ML estimates for materials that may not exist

Within ML-r2SCAN+rVV10 with HSE06 band edges, monolayer SnS2 on Td-WTe2 (remark: this method failed a lab check) is found to have an electron barrier of 0.3 eV.